Compound & Theory & GB segregation free energy [eV] \\
\hline
gold in copper at 500 K & ML-DFT-r2SCAN & -0.33 \\
oxygen in hexagonal close-packed cobalt at 750 K & ML-DFT-r2SCAN & -0.87 \\